Machine-learning estimates for materials that may not exist (not simulated directly)

At the ML-DD-RSH-CAM level, Al_Si in ZnSiP2 [I-42d, #122] (remark: further charges may be stable) shows a transition level above valence band (+1/0) of 0.01 eV.

According to ML-DD-RSH-CAM, Br_Se in Ag2CdSnTeSe3 [Cm, #8] (remark: further charges may be stable) has a transition level above valence band (+1/0) of 0.77 eV.

According to ML-HSE06, Nb_O in BaNb2O6 [Fd-3m, #227] (remark: further charges may be stable) has a transition level above valence band (+1/0) of 3.38 eV.

According to ML-HSE06, V_O in Sr2P2TeO9 [P-1, #2] (remark: further charges may be stable) has a transition level above valence band (+1/0) of 2.86 eV.

At the ML-HSE06 level, N_O in SrSnO3 [I4/mcm, #140] (remark: further charges may be stable) shows a transition level above valence band (+1/0) of 1.31 eV.

At the ML-r2SCAN with HSE06 band edges level, Co on Sn's site in Dy2SnO5 [Cmcm] (remark: further charges may be stable; 4f levels left out) shows a transition level above valence band (+1/0) of 1.06 eV.

According to ML-r2SCAN with HSE06 band edges, V_Cs in Cs2HgPb [Cmcm, #63] (remark: further charges may be stable) has a transition level above valence band (+1/0) of 0.08 eV.

According to ML-r2SCAN with HSE06 band edges, interstitial H in In2S3 [I41/amd] (remark: further charges may be stable) has a transition level above valence band (+1/0) of 1.84 eV.

At the ML-HSE06 level, Cu_i in CuFeS2 [R3m, #160] (remark: further charges may be stable) shows a transition level above valence band (+1/0) of 1.14 eV.

According to ML-r2SCAN with HSE06 band edges, Nb_Ti in Ti3O3N2 [Cm, #8] (remark: further charges may be stable) has a transition level above valence band (+1/0) of 2.90 eV.

At the ML-r2SCAN with HSE06 band edges level, H_i in TaMnCoAl [F-43m, #216] (remark: further charges may be stable) shows a transition level above valence band (+1/0) of 1.26 eV.

According to ML-r2SCAN with HSE06 band edges, Ta_i in ordoñezite (ZnSb2O6) (remark: further charges may be stable) has a transition level above valence band (+1/0) of 2.76 eV.

According to ML-DD-RSH-CAM, Ge_Mg in BaMg2As2 [P-3m1, #164] (remark: further charges may be stable) has a transition level above valence band (+1/0) of 1.16 eV.

According to ML-DD-RSH-CAM, V_Ca in Ca2SiO4 [P2_1/c, #14] (remark: further charges may be stable) has a transition level above valence band (+1/0) of 1.69 eV.

According to ML-r2SCAN with HSE06 band edges, Sb on Ge's site in TiMoCo2Ge2 [I-42d] (remark: further charges may be stable) has a transition level above valence band (+1/0) of 1.09 eV.

At the ML-HSE06 level, O_Sb in ordered Ca3SbAs0.5P0.5 [P2_1/c, #14] (remark: further charges may be stable) shows a transition level above valence band (+1/0) of 1.29 eV.

At the ML-HSE06 level, Al_Mg in ordered Mg0.75Hg0.25S [P-43m, #215] (remark: further charges may be stable) shows a transition level above valence band (+1/0) of 2.96 eV.

According to ML-DD-RSH-CAM, Nb_Ti in TiSn2O4 [P4_2/mbc, #135] (remark: further charges may be stable) has a transition level above valence band (+1/0) of 1.42 eV.

At the ML-HSE06 level, In_Cd in ordered Cd0.5Zn0.5GeP2 [I-4, #82] (remark: further charges may be stable) shows a transition level above valence band (+1/0) of 1.83 eV.

At the ML-DD-RSH-CAM level, Re on Mo's site in WMoS4 [Amm2] (remark: further charges may be stable) shows a transition level above valence band (+1/0) of 1.14 eV.

According to ML-r2SCAN with HSE06 band edges, S on Hg's site in Ca2Mg8CdHgS12 [P1] (remark: further charges may be stable) has a transition level above valence band (+1/0) of 0.87 eV.

According to ML-r2SCAN with HSE06 band edges, Ge on S's site in Ag2MgGeS4 [I-4] (remark: further charges may be stable) has a transition level above valence band (+1/0) of 0.89 eV.

According to ML-r2SCAN with HSE06 band edges, Sb on Ga's site in Ga2O3 [C2/m] (remark: further charges may be stable) has a transition level above valence band (+1/0) of 3.34 eV.

According to ML-HSE06, Zn_Cu in enargite-type Cu3PSe4 (remark: further charges may be stable) has a transition level above valence band (+1/0) of 1.05 eV.